Properties predicted by machine learning for materials that may not exist.

With ML-r²SCAN, we obtain for sodium barium silver hydride (NaBaAgH4) (space group #156) an effective mass (holes) of 1.13 mₑ. Calculations on barium bismuth bromide (Ba21Bi8Br18) (space group #225) with ML-r²SCAN yield an effective mass (holes) of 1.28 mₑ.